# Output of a DFT surrogate for possibly hypothetical materials

With ML-r²SCAN+rVV10 with HSE06 band edges, we obtain for a F_S center in PtS2 (platinum(IV) sulfide) in P-3m1 (at the allowed chemical potentials that minimize its formation energy) (remark: further charges may be stable) a formation energy with the Fermi level at midgap of 1.15 eV. With ML-r²SCAN, we obtain for SrCa2PtO5 in Immm a hole effective mass of 1.64 m_e.